The numbers that follow are not calculations or measurements: all are machine-learned estimates of what the specified method would give. Some random noise has been added.

For an added Ru atom on top of the layer adjacent to one N atom adsorbed on the sheet in monolayer WS2, we find the ML-HSE06 pair binding strength (energy by which the neutral pair lies below its separate neutral constituents) to be 3.28 eV.
The table lists the ML-HSE06 binding energy (separated minus paired, all defects neutral) for the Y_Ga substitutional defect next to a vacancy on the N sublattice in wurtzite GaN as 1.63 eV.
Turning to vanadium substituting for Ce immediately neighbouring a single O interstitial in fluorite CeO2 (remark: all defects neutral), the ML-HSE06 defect-pair binding energy amounts to 2.9 eV.
[ML-HSE06] The neutral-state binding energy for Pd at an interstitial site and the Pt_i defect on neighbouring sites in SrTiO3 is 0.1 eV.
